Estimates, from a fitted model

# ML-estimated refractive index; ML-estimated shear modulus μ [GPa]; ML-estimated fusion temperature [kelvins]; ML-estimated thermal conductivity [W/(m K)]
RhFO: 2.84 58 1410 11.1
K₂IN₃: 1.70 9.5 691 1.41
KPbO₃: 2.06 27.8 1187 3.03
CoAsO₄: 2.04 42.0 1136 7.2
Zn3Ga2Si6O18: 1.64 57 1697 4.77
ReTaOF10: 1.51 9.4 455 1.02
Al2CF2: 2.10 80 1613 9.7
KBrC₂N₂: 1.53 4.53 359 1.57
Cr₂Si₀.₃₄Ge₀.₆₆Te: 4.04 40.0 1279 2.14
Rb₂Sr₂W₃O₁₂: 1.82 24.4 1290 1.24
HgC₂O₂N₂: 1.80 8.6 511 1.70
Cs₅Zn₂Sn₂GeP₇: 2.70 15.1 1038 0.94
Sm₂SF₄ (C2/c, No. 15): 1.88 48.4 1676 2.15
Pb₀.₅₉₁Cd₀.₂₇₇Sr₀.₀₁₃₂Ca₀.₁₁₈₈F₂: 1.70 24.6 1024 0.72
KBe₁.₉₇Zn₀.₀₃B₃O₇: 1.55 37.2 1236 3.96
Na2MnF6 (P-3m1): 1.45 15.8 795 2.16
NaLiWO₄: 1.72 29.3 999 2.25
Na₃Eu₃FeO₃F₉: 1.63 34.7 1285 2.48
Na2SrSe2O8: 1.60 22.8 1042 1.46
Pb2VO3(AsO4): 2.15 27.7 1158 1.44
Zn3SiO4F2: 1.68 44.5 1477 3.33
ReH4NbO4: 2.10 31.6 858 3.45
LiCdF3: 1.49 29.7 1099 2.58
Na₂Cu₂Mo₃O₁₂: 1.92 25.0 1167 2.28